Surrogate-model predictions

ML-predicted r2SCAN+rVV10 gives technetium(0001) on an indium antimonide (111)A substrate (remark: this method failed a lab check: work of separation) a work of separation of 2.37 J/m².
ML-predicted r2SCAN+rVV10 predicts that Co₂FeAl(110) on a HoTl(100) substrate has a work of separation of 3.23 J/m².
ML-predicted r2SCAN+rVV10 predicts that Fm-3m Al(110) on Cmcm ZrSi2(010) has a work of separation of 2.31 J/m².
ML-predicted r2SCAN+rVV10 predicts that Fm-3m Al(111) on Pm-3m CoAl(110) has a work of separation of 3.12 J/m².
ML-predicted r2SCAN+rVV10 gives YAg(110) on a rhombohedral barium titanate (11-20) substrate (remark: this method failed a lab check: work of separation) a work of separation of 1.83 J/m².
ML-predicted r2SCAN+rVV10 predicts that lithium(100) on a ScAlN₂(110) [wurtzite (10-10)] substrate (remark: this method failed a lab check: work of separation) has a work of separation of 1.44 J/m².
ML-predicted r2SCAN+rVV10 gives zirconium disilicide (021) on a CuBSe₂(101) substrate (remark: this method failed a lab check: work of separation) a work of separation of 1.35 J/m².
ML-predicted r2SCAN+rVV10 predicts that a film of CuZn(110) on yttrium monosilicide (111) (remark: this method has passed no lab check, and failed one on pairs that react) has a work of separation of 2.11 J/m².
ML-predicted r2SCAN+rVV10 gives NdCd(111) on a hafnium disulfide (0001) substrate (remark: this method failed a lab check: work of separation) a work of separation of 1.58 J/m².
ML-predicted r2SCAN+rVV10 predicts that thorium monoselenide (100) on a terbium arsenide (100) substrate has a work of separation of 1.47 J/m².
ML-predicted r2SCAN+rVV10 gives Nb₂B₃(010) on a trimolybdenum silicide (111) substrate a work of separation of 5.31 J/m².
ML-predicted r2SCAN+rVV10 gives Pnma PbCl2(001) on Pnma Mg2SiO4(100) a work of separation of 0.58 J/m².